Machine-learning estimates, not calculations

The lanthanum–silicon complex (La_Zn–Si_Zn) in zinc-blende ZnS was studied in estimated hybrid DFT (HSE06), where its Eb (neutral defects, energy cost of separating the pair) equals 0.43 eV.
Within ML-predicted hybrid DFT (HSE06), the oxygen–tungsten complex (O_As–W_Ga) in ZB gallium arsenide is found to have an Eb ((O_As–W_Ga)⁰ from O_As¹⁻ + W_Ga¹⁺, energy cost of separating the pair) of 1.33 eV.